These calculated values have been blurred a little, so none is exact.

Here the migration energy (E_m) for three-dimensional transport for Li diffusing interstitially in rock-salt magnesia (Fm-3m, q = +1) is given by approximate HSE06 as 0.98 eV.
The approximate HSE06 functional places the migration energy (E_m) for three-dimensional transport for As diffusing interstitially in 3C-silicon carbide (F-43m, q = +1, unpaired electrons: 2) (remark: If the spin changes on the way, to 0 unpaired electrons, the barrier in r2SCAN could be as low as 3.18 eV; If the spin changes on the way, to 0 unpaired electrons, the barrier in HSE06 could be as low as 3.10 eV) at about 3.52 eV.
If you need the migration barrier within the (0 0 1) plane for diffusion of Si-site N via Si vacancies in 4H-silicon carbide (P63mc, q = -2, unpaired electrons: 1), approximate r2SCAN gives about 5.99 eV.
The approximate r2SCAN functional places the migration barrier E_m in the [0 0 1] direction for P migration by the interstitial mechanism in SnO2 (P42/mnm, rutile, charge +5) (remark: r2SCAN's barrier changed by +0.60 eV from the smaller supercell to the larger, so it may not be converged in the cell's size) at 1.39 eV.
If you need the migration energy (E_m) for three-dimensional transport for B diffusing interstitially in zinc-blende gallium(III) phosphide (F-43m, q = +1), approximate HSE06 gives 1.09 eV.
Modelling C migration by the vacancy mechanism in SiO2 (P3221, α-quartz, on O's site, paired with a vacancy of O, charge -2) (remark: The r2SCAN search in the smaller supercell gave a path whose top lies 0.4 eV above this path's highest saddle in that same cell; In r2SCAN a form with the empty site further from the guest, or the host further rearranged, lies up to 0.8 eV below the lowest compact form; The r2SCAN search in 72 sites also met a path whose top is at only about 4.2 eV; The lowest form's or the saddle's largest moves, in the smaller cell and then in HSE06, add up to over 0.8 Å, so HSE06's value is less sure) with approximate HSE06, one finds that the migration barrier E_m in the [0 0 1] direction is about 4.8 eV.
According to approximate r2SCAN, the migration barrier E_m in the [0 1 0] direction for diffusion of Ni-site Zn via Ni vacancies in orthorhombic nickel monosilicide (Pnma) equals about 2.7 eV.
Within approximate HSE06, the migration barrier within the (1 0 0) plane for diffusion of Hf-site Sr via Hf vacancies in monoclinic hafnium dioxide (P21/c, q = -6) (remark: The guest and the vacancy have formal charges of one sign, so they may repel, and be kept together only by the definition) comes to about 3.71 eV.
At the approximate r2SCAN level, the migration energy (E_m) for three-dimensional transport for Sn diffusing interstitially in rhombohedral lanthanum aluminum oxide (R-3c, q = 0) (remark: r2SCAN's barrier changed by -0.60 eV from the smaller supercell to the larger, so it may not be converged in the cell's size) is 1.7 eV.
At the approximate HSE06 level, the migration energy (E_m) for three-dimensional transport for La diffusing interstitially in garnet Y3Al5O12 (Ia-3d, q = +3) (remark: r2SCAN's barrier changed by -0.34 eV from the smaller supercell to the larger, so it may not be converged in the cell's size; In r2SCAN a form with the displaced host atom further from the guest, or the host further rearranged, lies up to 0.4 eV below the lowest compact form) is 2.00 eV.
With the approximate r2SCAN functional, the migration energy (E_m) for three-dimensional transport for As diffusing interstitially in zinc-blende ZnTe (F-43m, q = +1) works out to about 0.8 eV.
Approximate r2SCAN migration barrier E_m in the [0 0 1] direction for Ge migration by the interstitial mechanism in SiO2 (P3221, α-quartz, charge +2): 0.12 eV.
The approximate HSE06 migration energy (E_m) for three-dimensional transport for N diffusing interstitially in zinc-blende ZnTe (F-43m, q = -1) (remark: The final single points moved r2SCAN's barrier by +0.13 eV, so it depends on the k-points, or on which electronic state a run finds) is 0.6 eV.
Checked the approximate HSE06 migration barrier within the (0 0 1) plane for La diffusing interstitially in bulk 2H-tungsten diselenide (P63/mmc, q = +3) (remark: r2SCAN's barrier changed by -0.38 eV from the smaller supercell to the larger, so it may not be converged in the cell's size) and got 1.9 eV.
For diffusion of Be-site Zn via Be vacancies in wurtzite beryllia (P63mc, q = -2), approximate HSE06 gives the migration barrier within the (0 0 1) plane as about 1.69 eV.
Density functional theory with approximate HSE06 puts the migration barrier within the (0 0 1) plane for Zr diffusing interstitially in bulk 2H-molybdenum(IV) sulfide (P63/mmc, q = +2, unpaired electrons: 2) (remark: r2SCAN's barrier changed by -0.22 eV from the smaller supercell to the larger, so it may not be converged in the cell's size; The lowest form's or the saddle's largest moves, in the smaller cell and then in HSE06, add up to over 0.8 Å, so HSE06's value is less sure) at about 1.4 eV.
Result for Li diffusing interstitially in tetragonal strontium titanium oxide (I4/mcm, q = +1), approximate r2SCAN level, migration energy (E_m) for three-dimensional transport: about 0.79 eV.
